These calculated values have been blurred a little, so none is exact

approximate HSE06 predicts that the As vacancy directly beside Be on the Ga sublattice in CuAu-I ordered InGaAs2 (an ordered alloy) has a (+2/0) level measured from the valence band maximum of -0.04 eV.

approximate r2SCAN gives H on interstitial sites in the +1 charge state in In2O3 (bixbyite) a migration energy (in all three dimensions) of 0.91 eV.

approximate HSE06 predicts that a vacancy of O next to interstitial H in orthorhombic Si2N2O (remark: v_O–H_i(+3) is lower with its parts further apart) has a binding energy at E_F = the valence band's top of -1.67 eV.

approximate r2SCAN gives the S_Si-V_Si pair, q = 0 in SiC (3C, unpaired electrons: 2) a diffusion barrier (in all three dimensions) of 4.48 eV.

approximate HSE06 gives the Al_Ti-Mg_Ti pair in anatase TiO2 (remark: the host may rearrange around Al_Ti–Mg_Ti(+1); a lower state of Al_Ti–Mg_Ti(+1) may be missing; the host may rearrange around Al_Ti–Mg_Ti(0)) a +1/0 thermodynamic level below the CBM of 2.53 eV.

approximate HSE06 gives the 1NN complex of the H interstitial with one Ga atom in place of a host Al atom in θ-Al2O3 a binding energy (positive if they attract) (Ga_Al(0) + H_i(+1) → Ga_Al–H_i(+1)) of 0.14 eV.

approximate HSE06 predicts that a Te atom occupying a P site next to a vacant P site in zinc-blende GaP (remark: Te_P–v_P can rearrange into a lower defect; v_P can rearrange into a lower defect) has a fixed-charge binding energy for Te_P(+1) + v_P(-1) → Te_P–v_P(0) of 0.91 eV.

approximate HSE06 predicts that a vacancy of Ge next to interstitial O in zinc-blende SiGe (space group F-43m) (an ordered alloy) (remark: v_Ge–O_i(-2) can rearrange into a lower defect; the host may rearrange around v_Ge–O_i(-2); v_Ge–O_i can rearrange into a lower defect; v_Ge(-2) can rearrange into a lower defect) has a pair binding energy at total charge -2 of 2.79 eV.

approximate HSE06 gives a Ge_La substitution next to substitutional Si on the La sublattice in A-La2O3 an energy released by the reaction Ge_La(+1) + Si_La(+1) → Ge_La–Si_La(+2) of 0.03 eV.

approximate HSE06 predicts that Cl on O's site next to Cl on O's site in wurtzite ZnO has a binding energy with pair and constituents neutral of -0.34 eV.

approximate r2SCAN predicts that S_i, q = +2 in rutile SnO2 has a hopping barrier for long-range diffusion (along [0 0 1]) of 0.37 eV.

approximate HSE06 gives the nearest-neighbour configuration of substitutional S on the O site and the Y_Hf substitutional defect in monoclinic HfO2 (space group P21/c) (remark: a level of S_O–Y_Hf may be missing) a +3/+1 ionization level above the VBM of 1.51 eV.